Surrogate-model predictions for materials that may not exist

## NiHg3Te2Se2 (space group Pmmm)
ML-r2SCAN results
plasma energy ħω_p: 1.49 eV

## Sc2Ti4WN7 (space group C2/c)
ML-r2SCAN results
plasma energy ħω_p: 4.29 eV

## Dy5SiS5 (space group Cm)
ML-r2SCAN results
plasma energy ħω_p: 3.26 eV

## Ti6Si2CSb (space group Fm-3m)
ML-r2SCAN results
plasma energy ħω_p: 2.54 eV

## Ca4VF3 (space group Cmmm)
ML-r2SCAN+rVV10 results
plasma energy ħω_p: 1.78 eV

## Fe2CoPd9 (space group P4/m)
ML-r2SCAN results
plasma energy ħω_p: 4.97 eV

## La2Ni2In (space group P4/mbm)
ML-r2SCAN results
plasma energy ħω_p: 3.45 eV

## Pt6Cu2Be (space group P-31m)
ML-r2SCAN results
plasma energy ħω_p: 5.72 eV